Estimates, from a fitted model

For each compound: ML-estimated E_g [electron-volts]; ML-estimated polycrystalline Young's modulus [gigapascals]; ML-estimated volume modulus [GPa]
VAg2.9Cu0.1S4 (#215) is 1.31 26.9 29.9
BiTe0.99Se0.01Cl (#186) is 0.72 30.7 28.0
ZrAgRbS3 is 1.82 53 38.3
Y0.23La0.77H3 is 2.08 106 69
Nd4AlS9Bi is 2.00 78 63
Cs2SnBr1.87Cl4.13 is 3.83 14.2 10.5
ZrTeO (#12) is 1.07 70 44.7
SnS0.3Se1.7 is 1.30 48.3 33.5
Na2IS3 is 2.57 22.0 18.4
CdGaSbO (R3m) is 0.73 61 67
MnRu0.99Sb0.01O4 is 0.36 230 216
Gd2Cs2Sb2Se9 is 1.46 30.0 22.6
Cs0.98Rb0.02ScS2 is 3.15 75 49.3
NiC2O2N2 is 3.43 66 37.9
TmLiO2 is 6.18 150 108
TiCo0.7Ni0.3O3 is 2.20 201 179
SnLa2S5 is 1.50 88 77
Ba1.3Cr0.7SnO4 is 2.30 181 129
NaFeP2S6 is 1.73 32.3 24.7
YCsS2 is 3.89 69 46.1
Ba3Sb4S9 is 2.02 38.6 26.5
Li2Sr0.05Ba0.95GeS4 is 3.63 55 42.2
Cl2O11W6 is 1.71 145 126
FeTl2Si3Se8 (#4) is 1.69 31.5 25.6
Tl2Sn0.95Ge0.05As2Se6 is 1.13 29.2 24.0
CaCsSiO3F is 7.08 86 67
Ag3Gd2KTe5 (#63) is 1.20 42.8 35.6
HgI0.7Br0.3 is 2.30 18.9 16.1
TaYCu2O6 is 2.30 157 122
Eu3Ag2Ge2S1.6Se6.4 is 2.04 49.5 41.3
TbGaSO6 is 5.99 142 123
Na2.94Cs0.06Sb (#194) is 1.08 30.5 20.6